Surrogate-model predictions

When migration of the Sr_C–V_C pair in hexagonal carborundum (SiC) (space group P6_3mc) (4H, neutral charge state) is calculated with estimated r2SCAN meta-GGA, the migration barrier is 4.6 eV.